Sr8Ge5O (space group I-4)
functional: ML-r2SCAN+rVV10
33 component of the elastic stiffness tensor in Voigt notation: 68 GPa